Estimates for ideal, clean interfaces

Re-terminated ReB2 (0001) (rhenium diboride type) with a Zn (0001) overlayer by estimated r2SCAN+rVV10 (remark: this method has passed no lab check, and failed one on pairs that react) => work of separation 3.09 J/m²
Fd-3m ZrMo2(110) on P42/mnm SnO2(100) by estimated r2SCAN+rVV10 (remark: this method failed a lab check: work of separation) => work of separation 4.3 J/m²
P42/n Nb3Si(100) on Fm-3m KCl(100) by estimated r2SCAN+rVV10 (remark: this method failed a lab check: work of separation) => work of separation 0.66 J/m²
Co2B (101) (I4/mcm)/HfN (100) (Fm-3m) by estimated r2SCAN+rVV10 => work of separation 3.65 J/m²
Pm-3m TiIr3(110) on P4/mbm Hf3Ge2(100) by estimated r2SCAN+rVV10 => work of separation 5.35 J/m²
P63/mmc BaNiO3(10-10) on Cmc21 Zn2PN3(100) by estimated r2SCAN+rVV10 => work of separation 0.96 J/m²
Pt (100) (Fm-3m)/V (100) (Im-3m) by estimated r2SCAN+rVV10 => work of separation 5.69 J/m²
Fm-3m NaCl(100) on Pna21 ZnCl2(010) by estimated r2SCAN+rVV10 => work of separation 0.3 J/m²
PdSb2 (100) (Pa-3)/IrO2 (110) (P4_2/mnm) by estimated r2SCAN+rVV10 => work of separation 2.1 J/m²
Fm-3m Cs2SnCl6(111) on Fm-3m Rb2SnCl6(111) by estimated r2SCAN+rVV10 => work of separation 0.34 J/m²
Nb (111) (Im-3m)/ThO2 (111) (Fm-3m) by estimated r2SCAN+rVV10 (remark: this method failed a lab check: work of separation) => work of separation 1.73 J/m²
Ni2B (110) (I4/mcm)/Li2PdO2 (001) (Immm) by estimated r2SCAN+rVV10 (remark: this method failed a lab check: work of separation) => work of separation 1.72 J/m²
Fm-3m Cu(111) on R3m NiS(11-20) by estimated r2SCAN+rVV10 => work of separation 2.14 J/m²
P63/mmc WS2(0001) on I4122 CdAs2(100) by estimated r2SCAN+rVV10 => work of separation 0.44 J/m²
NiB (110) (Cmcm)/Ca3BiN (110) (Pm-3m) by estimated r2SCAN+rVV10 (remark: this method failed a lab check: work of separation) => work of separation 2.01 J/m²
Al2O3 (100) (C2/m)/LiH (100) (Fm-3m) by estimated r2SCAN+rVV10 => work of separation 1.26 J/m²
Nb3Ge (111) (Pm-3n)/Bi2Te2S (0001) (R-3m) by estimated r2SCAN+rVV10 (remark: this method failed a lab check: work of separation) => work of separation 1.99 J/m²
Ti2C (100) (Fd-3m)/IrGe4 (10-11) (P3_121) by estimated r2SCAN+rVV10 => work of separation 2.8 J/m²
Cmcm TaB(010) on P6/mmm BaAg5(11-21) by estimated r2SCAN+rVV10 => work of separation 2.72 J/m²
Im-3m Na(111) on Fddd Ag2SeO4(001) by estimated r2SCAN+rVV10 (remark: this method failed a lab check: work of separation) => work of separation 1.35 J/m²
Ag(001) on CeO2(110) (fluorite structure) by estimated r2SCAN+rVV10 (remark: this method failed a lab check: a work of adhesion's change between two substrates) => work of separation 0.94 J/m²
Ta2Si (101) (I4/mcm)/ScNbO4 (010) (P2/c) by estimated r2SCAN+rVV10 (remark: this method failed a lab check: work of separation) => work of separation 1.44 J/m²
Pm-3n V3Si(100) on Immm Nb3B4(001) by estimated r2SCAN+rVV10 => work of separation 5.21 J/m²
Zr3Al3C5 (0001) (P6_3/mmc)/Tl2PtCl6 (111) (Fm-3m) by estimated r2SCAN+rVV10 (remark: this method failed a lab check: work of separation) => work of separation 2.06 J/m²
Fm-3m Rh2P(111) on Fm-3m Al(100) by estimated r2SCAN+rVV10 => work of separation 3.11 J/m²
MoC (10-11) (P-6m2)/Ti3AlC (100) (Pm-3m) by estimated r2SCAN+rVV10 => work of separation 4.02 J/m²
F-43m GaAs(110) on Cmce BaB2Se6(001) by estimated r2SCAN+rVV10 => work of separation 0.27 J/m²
Fm-3m SnF3(110) on Pnnm In4Te3(010) by estimated r2SCAN+rVV10 => work of separation 0.27 J/m²
HfS2 (0001) (P-3m1)/Li2S (111) (Fm-3m) by estimated r2SCAN+rVV10 => work of separation 0.38 J/m²
Pm-3m MgPd(110) on I41/a HfGeO4(112) by estimated r2SCAN+rVV10 (remark: this method failed a lab check: work of separation) => work of separation 1.97 J/m²
Hf5Si3 (10-10) (P6_3/mcm)/Y2C3 (100) (I-43d) by estimated r2SCAN+rVV10 => work of separation 3.19 J/m²
CoSi2 (111) (Fm-3m)/Cr3C2 (001) (Pnma) by estimated r2SCAN+rVV10 => work of separation 3.88 J/m²